Source of all values: a machine-learned model estimating the named method's output, not calculations or measurements. Some random noise has been added.

The binding energy (positive if they attract) (between neutral defects) that estimated HSE06 assigns to S on As's site next to Zr on Al's site in zinc-blende AlAs (F-43m) is 0.9 eV.
For the Ru–H complex (Ruᵢ–Hᵢ) in hexagonal BN, we find the estimated HSE06 binding energy (positive if they attract) (between neutral defects) to be 2.7 eV.
Q: What is the estimated HSE06 Eb (positive means attraction) for neutral defects for a pair made of substitutional Sc on the Ge site and substitutional Au on the Ge site in α-quartz GeO2? A: 1.2 eV.
For a substitutional tellurium impurity at the oxygen site adjacent to a substitutional germanium impurity at the yttrium site (TeO–GeY) in C-type yttrium(III) oxide, we find the estimated HSE06 association energy (neutral pair from neutral constituents, positive = bound) to be 1.3 eV.
Turning to the 1NN complex of vanadium occupying one Te site with Sn on the Te sublattice in 1L-MoTe<sub>2</sub>, the estimated HSE06 binding energy (energy released when two neutral defects form a neutral pair) amounts to 0.6 eV.
The pair binding energy (energy of the isolated neutral defects minus that of the neutral pair) for an extra Ag atom on the monolayer paired with Si substituting for Mo at nearest-neighbour distance in 1L-MoS<sub>2</sub>, according to estimated HSE06, is 2.0 eV.
As for C on In's site next to Cl on P's site in zinc-blende InP (F-43m), the binding energy (positive if they attract) (between neutral defects) with estimated HSE06 comes out at about 1.67 eV.
As for Hf incorporated on the Si sublattice complexed with a vanadium interstitial defect in disilicon dinitride oxide (#36), the binding energy (positive if they attract) (between neutral defects) with estimated HSE06 comes out at 0.8 eV.
With the estimated HSE06 functional, the binding energy Eb (energy cost of separating the pair) for neutral defects for the P_N-Sc_i associate in h-boron nitride (P63/mmc) works out to 1.3 eV.
As for 1L-MoS<sub>2</sub> with an adsorbed Sc atom sitting right next to an extra S atom on the monolayer, the pair dissociation energy (energy needed to split the neutral pair into isolated neutral defects) with estimated HSE06 comes out at 3.3 eV.
Q: What is the estimated HSE06 pairing energy for neutral pair from neutral constituents (energy released on pairing) for interstitial C next to interstitial Sc in hexagonal La2O3 (P-3m1)? A: about 3.10 eV.
The estimated HSE06 functional places the binding energy (positive if they attract) (between neutral defects) for La_{Al}-S_{O} in corundum (Al2O3) at 0.3 eV.
Going by estimated HSE06, the binding energy (positive if they attract) (between neutral defects) for a defect pair of a sodium dopant on a silicon site and the cobalt interstitial in 4H-SiC should be 3.9 eV.
The estimated HSE06 number for the binding energy (neutral pair from neutral constituents, positive means attraction) of the Mg–Sb complex (Mg_Mo–Sb_Mo) in 2H-MoS2 is about 0.68 eV.
In the estimated HSE06 description of the vacancy–C complex ($\mathrm{Va_{O}}$–$\mathrm{C_{i}}$) in bromellite (beryllium oxide), the E$_b$ for neutral defects (> 0 is attractive) is 5.5 eV.
We report the estimated HSE06 pair binding energy for neutral defects (energy cost of separating the pair) for a Nb–Ag defect pair (Nb_{i}–Ag_{Cd}) in cubic cadmium telluride as about 2.3 eV.
The value we adopt for the estimated HSE06 binding energy (positive if they attract) (between neutral defects) of interstitial Ag next to interstitial Mo in rutile GeO2 (P42/mnm) is about 0.6 eV.
